Properties predicted by machine learning for possibly hypothetical materials (not calculations)

Dy-Zn compound Dy5Zn3 in I4/mcm by ML-r²SCAN => interband imaginary permittivity ε″ at 5 eV 5.6